At the ML-r2SCAN+U level, Mo$_2$TiO$_3$F$_3$ (P2$_1$/c, No. 14) shows a density of states effective mass for electrons of 8.5 mₑ.
At the ML-r2SCAN+rVV10 level, Ba$_8$As$_5$H (I$\bar{4}$, No. 82) shows a density of states effective mass for electrons of 2.52 mₑ.
At the ML-r2SCAN+rVV10 level, ordered Sc$_3$AsSe$_{4.5}$S$_{1.5}$ (Cm, No. 8) shows a density of states effective mass for electrons of 1.20 mₑ.
At the ML-r²SCAN level, Sr$_2$B$_5$O$_9$Cl (Pnn2, No. 34) shows a density of states effective mass for electrons of 0.57 mₑ.
According to ML-r2SCAN+U, CrMg$_2$O$_4$ (Pna2$_1$, No. 33) has a density of states effective mass for electrons of 9.2 mₑ.
According to ML-r²SCAN, Dy$_6$B$_6$C$_3$N$_8$O$_{12}$ (P6$_3$/mmc, No. 194) has a density of states effective mass for electrons of 1.74 mₑ.
At the ML-r2SCAN+rVV10 level, CdCu$_2$GeO$_2$Se$_2$ (C2, No. 5) shows a density of states effective mass for electrons of 0.134 mₑ.
At the ML-r2SCAN+rVV10 level, KH$_2$Br (Pmmn, No. 59) shows a density of states effective mass for electrons of 0.69 mₑ.
According to ML-r²SCAN, NdFrO$_2$ (R$\bar{3}$m, No. 166) has a density of states effective mass for electrons of 0.96 mₑ.
According to ML-r2SCAN+U+rVV10, CaRb$_2$Cl$_4$ (I4/mmm, No. 139) has a density of states effective mass for electrons of 0.46 mₑ.
According to ML-r2SCAN+rVV10, Sr$_6$Ge$_2$NF (Cc, No. 9) has a density of states effective mass for electrons of 0.35 mₑ.
At the ML-r²SCAN level, LiPO2(IO3)2 (P21/c) shows a density of states effective mass for electrons of 3.4 mₑ.
At the ML-r²SCAN level, Ti$_3$GeO$_8$ (R3m, No. 160) shows a density of states effective mass for electrons of 3.1 mₑ.
At the ML-r2SCAN+rVV10 level, YTlGeBr$_6$ (P312, No. 149) shows a density of states effective mass for electrons of 3.4 mₑ.
According to ML-r²SCAN, Rb$_2$ThB$_2$Se$_6$ (R$\bar{3}$m, No. 166) has a density of states effective mass for electrons of 2.03 mₑ.
According to ML-r2SCAN+rVV10, WO2Br2 (Pmc21) has a density of states effective mass for electrons of 1.76 mₑ.
At the ML-r2SCAN+rVV10 level, InPaBr6 (C2/m) shows a density of states effective mass for electrons of 24.7 mₑ.
According to ML-r²SCAN, Ga$_9$HgRb$_2$Se$_9$ (P$\bar{1}$, No. 2) has a density of states effective mass for electrons of 0.47 mₑ.
At the ML-r²SCAN level, Os$_2$BaNa$_2$O$_7$ (I4/mmm, No. 139) shows a density of states effective mass for electrons of 3.0 mₑ.
According to ML-r2SCAN+rVV10, Mn$_3$TcPo$_4$ (Pban, No. 50) has a density of states effective mass for electrons of 2.8 mₑ.
At the ML-r²SCAN level, CsVB2O6 (Pmn21) shows a density of states effective mass for electrons of 4.0 mₑ.
According to ML-r²SCAN, F6RhY (R-3, #148) has a density of states effective mass for electrons of 7.1 mₑ.
At the ML-r2SCAN+rVV10 level, Ba$_4$Sb$_2$S (Cmce, No. 64) shows a density of states effective mass for electrons of 0.51 mₑ.
At the ML-r2SCAN+rVV10 level, H32C24N6O7 (P4/mcc) shows a density of states effective mass for electrons of 9.0 mₑ.
At the ML-r2SCAN+U level, MnLa$_2$O$_6$ (C2/c, No. 15) shows a density of states effective mass for electrons of 7.1 mₑ.
According to ML-r2SCAN+rVV10, C$_{13}$H$_{12}$Br$_2$N$_2$Zn (P$\bar{1}$, No. 2) has a density of states effective mass for electrons of 6.6 mₑ.
According to ML-r²SCAN, NiErRbO$_3$ (C2/m, No. 12) has a density of states effective mass for electrons of 7.0 mₑ.
At the ML-r2SCAN+U level, FePbCs$_2$F$_6$ (P$\bar{1}$, No. 2) shows a density of states effective mass for electrons of 1.39 mₑ.
According to ML-r²SCAN, MoAl$_7$La$_{24}$O$_{48}$ (Cm, No. 8) has a density of states effective mass for electrons of 3.5 mₑ.
At the ML-r2SCAN+rVV10 level, C4H7Cl2NS2 (Cc) shows a density of states effective mass for electrons of 7.6 mₑ.
According to ML-r²SCAN, Ca$_2$La$_3$Si$_6$Ag$_3$C$_2$O$_{24}$ (P$\bar{1}$, No. 2) has a density of states effective mass for electrons of 0.78 mₑ.
At the ML-r2SCAN+rVV10 level, CsLiThI6 (P-31c) shows a density of states effective mass for electrons of 20.8 mₑ.